Properties predicted by machine learning for possibly hypothetical materials (not first-principles results).

We ran ML-r2SCAN+rVV10 on monoclinic InNa₆Tl₃ in P2₁/m and found that its ε2^inter(1 eV) is 40.8.
When Y4Ni2Cu5 in P2/m is calculated with ML-r²SCAN, the ε2^inter(1 eV) is 34.7.
We ran ML-r²SCAN on orthorhombic Ir₅TaTi₆ in Immm and found that its ε2^inter(1 eV) is 40.2.
We ran ML-r²SCAN on orthorhombic Co₂Si in Imma and found that its ε2^inter(1 eV) is 34.7.